* trigonal tantalum hemicarbide (0001) contact to perovskite calcium stannate (010): ML-r2SCAN+rVV10 with HSE06 band edges (remark: this method failed a lab check) p-type Schottky barrier 3.71 eV
* B2 HoRh (110) contact to trigonal silicon nitride (10-10): ML-r2SCAN+rVV10 with HSE06 band edges (remark: this method failed a lab check; 4f levels left out) p-type Schottky barrier 2.57 eV
* Fm-3m Al(111) on Pnma GeS(100), fit 2: ML-r2SCAN+rVV10 with HSE06 band edges (remark: this method failed a lab check) p-type Schottky barrier 0.89 eV
* fluorite-type nickel disilicide (111) contact to tetragonal bismuth oxychloride (001): ML-r2SCAN+rVV10 with HSE06 band edges (remark: this method failed a lab check) p-type Schottky barrier 3.62 eV
* monoclinic niobium diantimonide (001) contact to orthorhombic molybdenum trioxide (100): ML-r2SCAN+rVV10 with HSE06 band edges (remark: this method failed a lab check) p-type Schottky barrier 3.01 eV
* cubic AuZn (110) contact to monoclinic CaGa4O7 (110): ML-r2SCAN+rVV10 with HSE06 band edges (remark: this method failed a lab check) p-type Schottky barrier 3.36 eV
* hexagonal beryllium (0001) contact to monoclinic zinc tungstate (110): ML-r2SCAN+rVV10 with HSE06 band edges (remark: this method failed a lab check) p-type Schottky barrier 3.93 eV
* trigonal nickel ditelluride (0001) contact to tetragonal AlInAs2 (100) [zincblende (110)]: ML-r2SCAN+rVV10 with HSE06 band edges (remark: this method failed a lab check) p-type Schottky barrier 0.66 eV